Surrogate-model predictions for materials that may not exist (not simulated directly).

Sc2SnTe4(1 1 0) slab [C2/m] by ML-DFT (r2SCAN) → specific surface energy 0.27 J/m2
Ba2Zr3O8 [P63mc], (21-30) surface by ML-DFT (r2SCAN) → specific surface energy 0.88 J/m2
Ag4Pt5 [P-3m1], (01-12) surface by ML-DFT (r2SCAN) → specific surface energy 1.41 J/m2
CaBi2O4(1 1 -1) slab [C2/c] by ML-r2SCAN+rVV10 → specific surface energy 0.48 J/m2
Cu8In3Sn(01-12) slab [R3m] by ML-DFT (r2SCAN) → specific surface energy 1.04 J/m2
Mg2Zr4CdRh2S12(1 0 0) slab [P4/mmm] by ML-r2SCAN+rVV10 → specific surface energy 0.74 J/m2
V5Ga3(4 1 1) slab [I4/mcm] by ML-DFT (r2SCAN) → specific surface energy 2.14 J/m2
Mg2Ag5In5(1 1 0) slab [Pmmm] by ML-DFT (r2SCAN) → specific surface energy 0.61 J/m2
zirconium(IV) oxide(1 0 0) slab [P42/mnm] by ML-DFT (r2SCAN) → specific surface energy 1.31 J/m2
Zr3TaN2 [Cmcm], (101) surface by ML-DFT (r2SCAN) → specific surface energy 2.22 J/m2
ordered Cd0.375Zn0.625Br2(1 0 1) slab [P2/m] by ML-r2SCAN+rVV10 → specific surface energy 0.22 J/m2
Sr3NiPtO6(11-20) slab [R-3c] by ML-r2SCAN+U → specific surface energy 1.03 J/m2
rubidium auride(2 2 1) slab [Pm-3m] by ML-DFT (r2SCAN) → specific surface energy 0.23 J/m2
Zr3B2N2(11-21) slab [P63/mmc] by ML-DFT (r2SCAN) → specific surface energy 2.49 J/m2
BaZnSn(11-20) slab [P63/mmc] by ML-DFT (r2SCAN) → specific surface energy 0.70 J/m2
Al3O4 [C2/c], (11-2) surface by ML-r2SCAN+rVV10 → specific surface energy 1.26 J/m2